According to ML-r²SCAN+rVV10, a-Zr45Si42Hf13 (ρ = 2.400 g/cm³) (remark: a learned potential made the glass) has a formation energy of -0.52 eV/atom.